Estimated by a model fitted to DFT

Q: What does ML-estimated DFT-HSE06 give for a defect pair of beryllium in an interstitial position and a molybdenum atom occupying an indium lattice site (Be_i–Mo_In) in c-In2O3?
A: The binding energy of the complex for Mo_In⁺ + Be_i²⁺ + 2 e⁻ ⇌ (Mo_In–Be_i)⁺ (positive means attraction) is -0.29 eV.

Task: estimate the estimated DFT-HSE06 result for a defect pair of a carbon atom occupying a silicon lattice site and an arsenic atom occupying a nitrogen lattice site (CSi–AsN) in sinoite (Si2N2O).
Answer: binding energy of the complex for As_N⁰ + C_Si²⁻ ⇌ (As_N–C_Si)²⁻ (positive means attraction) 1.92 eV

Task: estimate the estimated DFT-HSE06 result for a defect pair of a vacant germanium site and an oxygen atom occupying a silicon lattice site (VGe–OSi) in zinc-blende Si0.5Ge0.5 (F-43m, no. 216) (chemically ordered alloy).
Answer: binding energy of the complex for O_Si⁰ + Va_Ge⁻ ⇌ (O_Si–Va_Ge)⁻ (positive means attraction) 2.55 eV

Task: estimate the ML-estimated DFT-HSE06 result for a defect pair of nickel in an interstitial position and fluorine in an interstitial position (Ni_i–F_i) in monoclinic HfO2.
Answer: binding energy of the complex for F_i⁻ + Ni_i²⁺ ⇌ (F_i–Ni_i)⁺ (positive means attraction) 0.86 eV

Q: What does ML-predicted DFT-HSE06 give for a defect pair of a zirconium atom occupying an aluminum lattice site and a scandium atom occupying an aluminum lattice site (ZrAl–ScAl) in AlN?
A: The binding energy of the complex for EF at the VBM (positive means attraction) is 0.01 eV.

Task: estimate the surrogate DFT-HSE06 result for Te on O's site next to interstitial C in wurtzite BeO (P63mc).
Answer: binding energy of the complex for Te_O⁰ + C_i⁺ ⇌ (Te_O–C_i)⁺ (positive means attraction) 1.43 eV

Q: What does ML-estimated DFT-HSE06 give for W on Zr's site next to interstitial Cr in monoclinic ZrO2 (P21/c)?
A: The binding energy of the complex for W_Zr⁰ + Cr_i⁺ ⇌ (W_Zr–Cr_i)⁺ (positive means attraction) is 0.59 eV.

Q: What does estimated DFT-HSE06 give for a defect pair of a magnesium atom occupying a hafnium lattice site and an iron atom occupying a hafnium lattice site (MgHf–FeHf) in hafnon (HfSiO4)?
A: The binding energy of the complex for neutral defects (positive means attraction) is 0.71 eV.

Q: What does estimated DFT-HSE06 give for Si on Mo's site next to Ta on Mo's site in 2H-MoS2 (P63/mmc)?
A: The binding energy of the complex for Si_Mo⁻ + Ta_Mo⁻ ⇌ (Si_Mo–Ta_Mo)²⁻ (positive means attraction) is -0.38 eV.

Q: What does ML-DFT-HSE06 give for a defect pair of a vacant boron site and a titanium atom occupying a boron lattice site (VB–TiB) in BN (F-43m, no. 216)?
A: The binding energy of the complex for Ti_B⁺ + Va_B⁻ ⇌ (Ti_B–Va_B)⁰ (positive means attraction) is 2.47 eV.

Task: estimate the ML-DFT-HSE06 result for Br on Si's site next to interstitial Mn in diamond cubic Si (Fd-3m).
Answer: binding energy of the complex for Br_Si⁰ + Mn_i⁰ ⇌ (Br_Si–Mn_i)⁰ (positive means attraction) 1.4 eV

Q: What does surrogate DFT-HSE06 give for a defect pair of sodium in an interstitial position and iron in an interstitial position (Na_i–Fe_i) in GaP?
A: The binding energy of the complex for Fe_i⁰ + Na_i⁺ ⇌ (Fe_i–Na_i)⁺ (positive means attraction) is 0.15 eV.

Q: What does ML-predicted DFT-HSE06 give for a defect pair of fluorine in an interstitial position and a carbon self-interstitial (F_i–C_i) in cubic diamond (C)?
A: The binding energy of the complex for EF at midgap (positive means attraction) is 1.61 eV.

Task: estimate the ML-estimated DFT-HSE06 result for a defect pair of a titanium atom occupying a scandium lattice site and a cadmium atom occupying a scandium lattice site (TiSc–CdSc) in cubic Sc2O3 (Ia-3, no. 206).
Answer: binding energy of the complex for EF at midgap (positive means attraction) 0.41 eV

Q: What does surrogate DFT-HSE06 give for B on Zr's site next to Ti on Hf's site in HfZrO4 (Pc) (an ordered alloy)?
A: The binding energy of the complex for B_Zr⁻ + Ti_Hf²⁻ ⇌ (B_Zr–Ti_Hf)³⁻ (positive means attraction) is 0.11 eV.

Q: What does estimated DFT-HSE06 give for a defect pair of lithium in an interstitial position and a vacant gallium site (Li_i–Va_Ga) in CuAu-I ordered In0.5Ga0.5As (P-4m2, no. 115) (chemically ordered alloy)?
A: The binding energy of the complex for Va_Ga²⁻ + Li_i⁺ ⇌ (Va_Ga–Li_i)⁻ (positive means attraction) is 0.96 eV.

Task: estimate the ML-DFT-HSE06 result for a defect pair of a zirconium atom occupying a gallium lattice site and a phosphorus atom occupying a nitrogen lattice site (ZrGa–PN) in GaN.
Answer: binding energy of the complex for EF at the CBM (positive means attraction) -0.21 eV

Q: What does estimated DFT-HSE06 give for a defect pair of a selenium atom occupying an oxygen lattice site and an arsenic atom occupying a zirconium lattice site (SeO–AsZr) in zircon (ZrSiO4)?
A: The binding energy of the complex for EF at midgap (positive means attraction) is 1.04 eV.

Q: What does surrogate DFT-HSE06 give for a defect pair of a molybdenum atom occupying a gallium lattice site and a boron atom occupying a gallium lattice site (MoGa–BGa) in beta-Ga2O3?
A: The binding energy of the complex for Fermi level at the host's own trapped hole's level (positive means attraction) is 0.05 eV.

Q: What does surrogate DFT-HSE06 give for a defect pair of lithium in an interstitial position and a zirconium atom occupying a germanium lattice site (Li_i–Zr_Ge) in rutile GeO2?
A: The binding energy of the complex for Zr_Ge⁰ + Li_i⁺ ⇌ (Zr_Ge–Li_i)⁺ (positive means attraction) is 0.09 eV.

Q: What does ML-predicted DFT-HSE06 give for a defect pair of a chlorine atom occupying a carbon lattice site and a chlorine atom occupying a carbon lattice site (ClC–ClC) in 4H-SiC (P6_3mc, no. 186)?
A: The binding energy of the complex for neutral defects (positive means attraction) is 1.17 eV.

Task: estimate the ML-estimated DFT-HSE06 result for interstitial F next to interstitial Na in zinc-blende GaAs (F-43m).
Answer: binding energy of the complex for EF at the VBM (positive means attraction) 0.1 eV

Task: estimate the ML-predicted DFT-HSE06 result for a defect pair of a vacant oxygen site and a tungsten atom occupying an yttrium lattice site (VO–WY) in cubic Y2O3 (Ia-3, no. 206).
Answer: binding energy of the complex for neutral defects (positive means attraction) 0.93 eV

Task: estimate the estimated DFT-HSE06 result for S on O's site next to Zr on Ga's site in InGaZnO4 (P2/m) (an ordered alloy).
Answer: binding energy of the complex for S_O⁴⁺ + Zr_Ga⁺ ⇌ (S_O–Zr_Ga)⁵⁺ (positive means attraction) -1.28 eV